Machine-learning estimates, not calculations

Hf1 O2 [Pca21, No. 29], Fe–Fe defect pair (Fe_i–Fe_i)
functional: ML-HSE06
binding energy (positive if they attract) (Fe_i(+2) + Fe_i(+2) → Fe_i–Fe_i(+4)): -0.27 eV

beta-Ga2O3 [C2/m], Fe on Ga's site next to Fe on Ga's site
functional: ML-estimated HSE06
binding energy (positive if they attract) (Fe_Ga(-1) + Fe_Ga(0) → Fe_Ga–Fe_Ga(-1)): 0.06 eV

Cu2 O1 [Pn-3m, No. 224], Sb_i migration, cuprite, singly negative
functional: estimated HSE06
migration barrier: 0.54 eV

hexagonal GeO2, S–F defect pair (S_O–F_O)
functional: ML-HSE06
binding energy (positive if they attract) (F_O(-1) + S_O(0) → F_O–S_O(-1)): 0.7 eV

Hf1 O4 Si1 [I41/amd, No. 141], Cu–Cd defect pair (Cu_i–Cd_Si)
functional: estimated HSE06
binding energy (positive if they attract) (Cd_Si(0) + Cu_i(+2) → Cd_Si–Cu_i(+2)): 1.21 eV

diamond cubic Si [Fd-3m], Al on Si's site next to Fe on Si's site
functional: ML-predicted HSE06
binding energy (positive if they attract) (Al_Si(-1) + Fe_Si(0) → Al_Si–Fe_Si(-1)): 0.16 eV

α-Al2O3, Zn–As defect pair (Zn_Al–As_O)
functional: estimated HSE06
binding energy (positive if they attract) (As_O(+3) + Zn_Al(-1) → As_O–Zn_Al(+2)): 2.3 eV

rhombohedral LaAlO3 [R-3c], Se on O's site next to a vacancy of Al
functional: ML-predicted HSE06
remark: shallow levels aren't counted
transition level above valence band (+3/+1): 1.15 eV

Cd1 Te1, F–As defect pair (F_Te–As_Te)
functional: ML-estimated HSE06
remark: shallow levels aren't counted
transition level above valence band (+2/0): 0.07 eV

monoclinic ZrO2, P–Ag defect pair (P_O–Ag_Zr)
functional: ML-HSE06
binding energy (positive if they attract) (Ag_Zr(-1) + P_O(+7) → Ag_Zr–P_O(+6)): 3.4 eV

O3 Sc2 [Ia-3, No. 206], As_i migration, bixbyite, singly positive
functional: estimated r2SCAN
migration barrier: 1.47 eV

GaP [F-43m], Ni migration by the interstitial mechanism, zinc-blende, charge +1
functional: ML-estimated HSE06
migration barrier: 0.4 eV

As1 Ga1, Co–S defect pair (Co_i–S_As)
functional: surrogate HSE06
binding energy (positive if they attract) (S_As(+1) + Co_i(+1) → S_As–Co_i(+2)): -0.37 eV

4H-SiC, Zn–Ni defect pair (Zn_Si–Ni_Si)
functional: surrogate HSE06
remark: shallow levels aren't counted
transition level above valence band (+1/0): 0.06 eV

Ga1 N1, Ta–Hf defect pair (Ta_Ga–Hf_Ga)
functional: estimated HSE06
remark: shallow levels aren't counted
transition level above valence band (+3/+2): 1.95 eV

β-Si3N4, Se–Al defect pair (Se_N–Al_Si)
functional: surrogate HSE06
binding energy (positive if they attract) (Fermi level at the conduction band's bottom): -0.46 eV

ZnTe [F-43m], N migration by the interstitial mechanism, zinc-blende, charge -2
functional: estimated r2SCAN
migration barrier: 1.02 eV

cubic In2O3, N–Ag defect pair (N_i–Ag_In)
functional: surrogate HSE06
binding energy (positive if they attract) (Ag_In(-2) + N_i(+1) → Ag_In–N_i(-1)): 1.53 eV

h-BN, vacancy–Ti defect pair (V_B–Ti_B)
functional: surrogate HSE06
binding energy (positive if they attract) (Ti_B(+1) + v_B(0) → Ti_B–v_B(+1)): 2.42 eV

MgO [Fm-3m], Be on Mg's site next to interstitial Co
functional: surrogate HSE06
remark: shallow levels aren't counted
transition level above valence band (0/-1): 5.77 eV

hexagonal La2O3, vacancy–Sc defect pair (V_La–Sc_La)
functional: ML-HSE06
binding energy (positive if they attract) (Sc_La(0) + v_La(0) → Sc_La–v_La(0)): 0.48 eV

anatase TiO2 [I41/amd], Li on Ti's site next to a vacancy of O
functional: surrogate HSE06
remark: shallow levels aren't counted
transition level above valence band (+1/-1): 1.35 eV

Ge, O–Li defect pair (O_i–Li_i)
functional: surrogate HSE06
binding energy (positive if they attract) (Li_i(+1) + O_i(0) → Li_i–O_i(+1)): 0.38 eV

Ga1 In1 O4 Zn1 [P2/m, No. 10], N–Al defect pair (N_i–Al_Zn), an ordered alloy
functional: surrogate HSE06
binding energy (positive if they attract) (Al_Zn(+1) + N_i(+1) → Al_Zn–N_i(+2)): -0.39 eV